Machine-learning estimates for known or invented materials (not calculations):

Calculations on amorphous Hf68Mo27Si5 oxide with ML-r²SCAN with HSE06's shift (remark: a learned potential made the glass; this method failed a lab check) yield a predicted Tauc gap of 3.96 eV.
With ML-r²SCAN with HSE06's shift, we obtain for (SiO2)0.67(MgO)0.299(Al2O3)0.031 glass (remark: a learned potential made the glass; this method failed a lab check) a predicted Tauc gap of 6.27 eV.
With ML-r²SCAN with HSE06's shift, we obtain for (WO3)0.562(SiO2)0.315(Al2O3)0.124 glass (remark: a learned potential made the glass; this method failed a lab check) a predicted Tauc gap of 4.35 eV.
With ML-r²SCAN with HSE06's shift, we obtain for (P2O5)0.527(CaO)0.473 glass (remark: a learned potential made the glass; this method failed a lab check) a predicted Tauc gap of 7.33 eV.